compound & symmetry & case & theory & remark & (0/-1) acceptor level above the valence band [eV] \\
\hline
GeRhSe & #4 & N-for-Se substitution (N$_{\mathrm{Se}}$) & ML-DD-RSH-CAM & further charges may be stable & 0.2 \\
C (carbon) & #227 & S substitutional (S$_{\mathrm{C}}$) & ML-r²SCAN & further charges may be stable & 5.0 \\
SrYF$_{5}$ & #15 & O-for-F substitution (O$_{\mathrm{F}}$) & ML-HSE06 & further charges may be stable & 4.0 \\
HgCd$_{2}$Te$_{3}$ & #36 & Li-for-Hg substitution (Li$_{\mathrm{Hg}}$) & ML-DD-RSH-CAM & further charges may be stable & 0.0 \\
AuSbS$_{4}$ & #2 & Cl-for-S substitution (Cl$_{\mathrm{S}}$) & ML-HSE06 & further charges may be stable & 1.1 \\
BaSrSc$_{4}$S$_{8}$ & #160 & Li-for-Sr substitution (Li$_{\mathrm{Sr}}$) & ML-HSE06 & further charges may be stable & 0.3 \\
Y2ZnS4 & Pnma & Zn on S's site & ML-HSE06 & further charges may be stable & 3.2 \\
Ba2B4Se13 & P21/c & As on Se's site & ML-r²SCAN with HSE06 band edges & further charges may be stable & 0.8 \\